Estimates for ideal, clean interfaces

[ML-r2SCAN+rVV10] film of YZn(110) on FeAl3Si2(110): work of separation = 2.53 J/m²
[ML-r2SCAN+rVV10] Pm-3m CuAu3(100) on Fd-3m Si(111) (remark: this method failed a lab check: work of separation): work of separation = 2.86 J/m²
[ML-r2SCAN+rVV10] film of NbC(100) on Pd2B(010): work of separation = 2.15 J/m²
[ML-r2SCAN+rVV10] film of Tl(0001) on RbNdO2(0001) (remark: this method failed a lab check: work of separation): work of separation = 0.44 J/m²
[ML-r2SCAN+rVV10] film of TaAs2(20-1) on LaRh(010): work of separation = 2.15 J/m²
[ML-r2SCAN+rVV10] film of MgTe(10-10) on BaGeF6(10-10): work of separation = 0.37 J/m²
[ML-r2SCAN+rVV10] film of La2BiO2(101) on HfS2(0001) (remark: this method failed a lab check: work of separation): work of separation = 0.86 J/m²
[ML-r2SCAN+rVV10] R3m InSe(0001) on P213 RuSi(100): work of separation = 0.81 J/m²